Source of all values: a machine-learned model estimating the named method's output, not calculations or measurements. Some random noise has been added.

Note on the selenium–lithium complex ($\mathrm{Se_{O}}$–$\mathrm{Li_{i}}$) in anatase TiO$_{2}$: pairing energy (positive if bound) for neutral defects with surrogate hybrid DFT (HSE06) is -0.19 eV.
Density functional theory with surrogate r2SCAN+rVV10 puts the relaxed film-substrate work of separation for W(110)/CaZrO3(001) with an amount of Cl equivalent to 1/2 ML between film and substrate (remark: this method failed a lab check: a work of adhesion's change between two substrates) at 0.5 J/m2.
We report the surrogate DFT (r2SCAN) interface segregation energy for the B interstitial at the Al/Si(110) interface (remark: an idealized interface) as -3.14 eV.
The entry for Mg-terminated KMgF3(001) coated with Al(001), with 6.4e14 Mn atoms per square centimetre at the boundary (remark: this method failed a lab check: a work of adhesion's change between two substrates) records the surrogate r2SCAN+rVV10 relaxed work of separation as about 0.8 J/m2.
Density functional theory with surrogate DFT (r2SCAN) puts the interfacial dopant segregation energy for the amorphous Mg0.8Al0.2O1.1/Si(001) heterointerface hosting a substitutional N atom (remark: an idealized interface; a learned potential made the glass) at about -2.0 eV.
Here the bulk-to-interface transfer energy (dopant energy at the best interface site minus that in the semiconductor) for F at an interstitial site at the interface of Hf5Si3 (Mn5Si3 type) on Ge(001) (remark: an idealized interface) is given by surrogate DFT (r2SCAN) as -1.3 eV.
For reference, the surrogate DFT (r2SCAN) segregation energy (final minus initial energy as the dopant leaves the semiconductor interior for the best interface site) for a single Sn atom replacing Si at the interface between NbNi3 and Si(001) (remark: an idealized interface) is 0.2 eV.
